cobalt molybdenum gold fluoride (Co4MoAu3F20) (P-1) was studied in ML-r2SCAN+U shifted to the HSE06 gap, where its Abbe number equals 8.8.